* monoclinic GeN (C2/m), T = 300 K: ML-r2SCAN+rVV10 off-diagonal contribution to lattice thermal conductivity in percent 0
* tetragonal BaSmCuO3F (P4/nmm), T = 300 K: ML-r2SCAN off-diagonal contribution to lattice thermal conductivity in percent 10
* Fr4Al3P3O12 (P-43n), at 300 K: ML-r2SCAN off-diagonal contribution to lattice thermal conductivity in percent 26
* AgScS2 (P-421m), at 300 K: ML-r2SCAN+rVV10 off-diagonal contribution to lattice thermal conductivity in percent 16